Formula	Symmetry	Case	Theory	Remark	Result
bismuth oxide (101̄) [P2₁/c]/zinc silicon arsenide (100) [I4̄2d]	-	-	ML-r2SCAN+rVV10	this method failed a lab check	work per unit area to separate the interface into two free surfaces 0.77 J/m2
nickel germanide (210) (MnP type)–nickel(001) interface	-	-	ML-r2SCAN+rVV10	this method failed a lab check	reversible work per unit area to separate the interface into two free surfaces 3.33 J/m2
N6 Sr1	Fddd, #70	-	ML-r2SCANh	without LO-TO splitting	highest optical phonon frequency at Γ 2203 cm⁻¹
scandium arsenide/c-BN(001) stack	-	-	ML-r2SCAN with HSE06 band edges	this method failed a lab check	barrier height Φ_Bn 3.55 eV
Rb2NaLuCl6	Fm-3m	-	ML-r2SCAN+rVV10	-	hole eff. mass 2.14 mₑ
Ta2Nb5Pt	I4/mmm	(100) surface	an ML model of the study of adsorption in HSE06+D4 (starting from r2SCAN's structures)	-	HSE06-D4 E_ad of H -1.27 eV
Mn solute in Cu at 450 K	-	-	ML-DFT-r2SCAN	-	free energy of solute segregation to grain boundaries -0.24 eV
calcium molybdate (001) [I4₁/a]/MgAu(100) [Pm3̄m]	-	-	ML-r2SCAN+rVV10	this method failed a lab check	work per unit area to separate the interface into two free surfaces 1.20 J/m2
Zr₅Ge₃/AlGaN₂(0001̄) stack	-	-	ML-r2SCAN with HSE06 band edges	this method failed a lab check	barrier height Φ_Bn 1.91 eV
Pd1 Si64	R3̄m, #166	nitrogen in an interstitial position	an ML model of the study of a defect (r2SCAN, against HSE06's band edges)	further charges may be stable	defect formation energy for a midgap Fermi level, minimized over the allowed atomic chemical potentials 2.75 eV
amorphous Si57Sc32Ca11 oxide	-	-	ML-r2SCAN+rVV10	a learned potential made the glass	gravimetric density 2.85 g/cc
amorphous B59Fe24Si17 oxide	-	-	ML-r2SCAN with HSE06's shift	a learned potential made the glass; this method failed a lab check	predicted Tauc band gap 4.86 eV
Al2 Ga1 Ni1	R3m, #160	-	ML-r2SCAN+rVV10	-	plasma energy ħω_p 6.31 eV
F6 In1 Rb2 Y1	R3, #146	-	ML-r2SCAN+rVV10	-	hole eff. mass 3.7 mₑ
Nb2 Pd1 Pt1	Cmmm, #65	interchange of one Pt atom and one Nb atom, charge: 0	ML-DFT-r2SCAN	-	swap energy ΔE_swap for two nearby atoms 1.13 eV
Nb3Au2 on AlGaN2(000-1)	-	-	ML-r2SCAN with HSE06 band edges	this method failed a lab check	barrier height Φ_Bn 1.96 eV
Ba1 O5 Si2	P1̄, #2	interchange of one Ba atom and one Si atom, charge: 0	ML-DFT-r2SCAN	-	swap energy ΔE_swap for two nearby atoms 6.74 eV
In1 Li1 Te2	I4̄2d, #122	(110) face	ML-DFT-r2SCAN	-	ionisation energy 5.81 eV
B1 Co7 Ni2	Pnma, #62	(401) face	ML-DFT-PBEsol	-	workfunction 4.97 eV
cubic double perovskite Sr₂GaTaO₆	-	(211) face	ML-DFT-r2SCAN	-	ionisation energy 5.77 eV
cadmium(0001) contact to single-layer hafnium disulfide	-	-	ML-r2SCAN+rVV10	-	energy per unit area to separate the interface into unrelaxed slabs 0.52 J/m2
Ba on InAs(001)	-	-	ML-DFT-r2SCAN	-	interfacial energy σ -2.88 J/m2
Pt2 Rh8 Si1	P3̄m1, #164	-	ML-DFT-r2SCAN	-	formation enthalpy -0.15 eV atom⁻¹
Ca2 O3 Zn1	Pnma, #62	oxygen self-interstitial, defect formation energy minimized over growth conditions	ML-r2SCAN with HSE06 band edges	further charges may be stable	defect formation energy E^f for a mid-gap Fermi level 1.97 eV
In₀.₅₆₂₅Al₀.₀₆₂₅Ga₀.₃₇₅As/aluminum arsenide, strained to GaSb (001)	-	-	ML-HSE06 with spin–orbit coupling	this method failed a lab check	VBO (In₀.₅₆₂₅Al₀.₀₆₂₅Ga₀.₃₇₅As relative to AlAs) 0.29 eV
Cs2OsO3	P63/mmc	(10-11) surface, from the bulk band edges	ML-DFT-r2SCAN	-	ionisation energy 2.71 eV
C₄₆H₂₂Si₁₈N₁₄ glass (mass density 2.730 g cm⁻³)	-	-	ML-r2SCAN+rVV10	a learned potential made the glass	Young modulus 272 GPa
Sr2La2SmGaO8	Pnma	-	ML-DFT-r2SCAN	-	static relative permittivity 22.8
amorphous Sb29Se48Te23	-	-	ML-r2SCAN+rVV10	a learned potential made the glass	gravimetric density 5.37 g/cc
β-Al₀.₇₅In₀.₅Ga₀.₇₅O₃/β-Al₀.₂₅In₀.₂₅Ga₁.₅O₃, strained to β-AlGaO₃ (001)	-	-	an ML model of a dielectric-dependent hybrid with spin–orbit coupling	this method failed a lab check	CBO (β-Al₀.₂₅In₀.₂₅Ga₁.₅O₃ relative to β-Al₀.₇₅In₀.₅Ga₀.₇₅O₃) 0.02 eV
ZrIr2 on ZnTe(110)	-	-	ML-DFT-r2SCAN	-	interfacial energy σ 0.92 J/m2
N2 Nb1 Zr3	Amm2, #38	(001) face	ML-DFT-r2SCAN	-	workfunction 3.33 eV